Estimated by a model fitted to DFT

{"formula": "Fe(110) on Ta-ended TaB2(0001) (aluminium diboride structure)", "xc": "surrogate r²SCAN+rVV10", "remark": "this method has passed no lab check, and failed one on pairs that react", "work of separation [J/m²]": 5.1}
{"formula": "α-Co2Si(001) on a hexagonal Co(0001) substrate", "xc": "surrogate r²SCAN+rVV10", "work of separation [J/m²]": 3.9}
{"formula": "P63/mcm Ti5Si3(10-11) on Pnma GeSe(100)", "xc": "surrogate r²SCAN+rVV10", "remark": "this method failed a lab check: work of separation", "work of separation [J/m²]": 2.4}
{"formula": "rhombohedral BaTiF6(01-12) on an orthorhombic Al2TiO5(010) substrate", "xc": "surrogate r²SCAN+rVV10", "work of separation [J/m²]": 0.8}
{"formula": "NaCl-type ThP(100) on a monoclinic SrBi2O4(100) substrate", "xc": "surrogate r²SCAN+rVV10", "remark": "this method failed a lab check: work of separation", "work of separation [J/m²]": 0.7}
{"formula": "Rh(111) on Ni2Si(210)", "xc": "surrogate r²SCAN+rVV10", "remark": "this method has passed no lab check, and failed one on pairs that react", "work of separation [J/m²]": 4.4}
{"formula": "I4/mmm ZrH2(101) on P4/mbm Ta3B2(100)", "xc": "surrogate r²SCAN+rVV10", "work of separation [J/m²]": 3.7}
{"formula": "P63/mmc AuSn(10-11) on I41md NbAs(001)", "xc": "surrogate r²SCAN+rVV10", "work of separation [J/m²]": 3}
{"formula": "rhombohedral Ti5Al2C3(0001) on a cubic ScPt(110) substrate", "xc": "surrogate r²SCAN+rVV10", "work of separation [J/m²]": 3.4}
{"formula": "Fd-3m LuIr2(100) on Fdd2 Sr3As4(110)", "xc": "surrogate r²SCAN+rVV10", "remark": "this method failed a lab check: work of separation", "work of separation [J/m²]": 2.4}
{"formula": "Pm-3m LaPb3(111) on P21/m V2O5(001)", "xc": "surrogate r²SCAN+rVV10", "remark": "this method failed a lab check: work of separation", "work of separation [J/m²]": 1.6}
{"formula": "B2 HoHg(100) on a trigonal SrSb2O6(10-12) substrate", "xc": "surrogate r²SCAN+rVV10", "remark": "this method failed a lab check: work of separation", "work of separation [J/m²]": 3.7}
{"formula": "Pm-3m ScAl3(111) on Fm-3m Pt(100)", "xc": "surrogate r²SCAN+rVV10", "work of separation [J/m²]": 5.2}
{"formula": "monoclinic InTaO4(110) on a cubic BaTe(100) substrate", "xc": "surrogate r²SCAN+rVV10", "work of separation [J/m²]": 1}
{"formula": "cubic PrB6(111) on a trigonal Ti3O(0001) substrate", "xc": "surrogate r²SCAN+rVV10", "work of separation [J/m²]": 3.7}
{"formula": "orthorhombic Ir2Si(001) on a tetragonal AgGaS2(101) substrate", "xc": "surrogate r²SCAN+rVV10", "remark": "this method failed a lab check: work of separation", "work of separation [J/m²]": 1.8}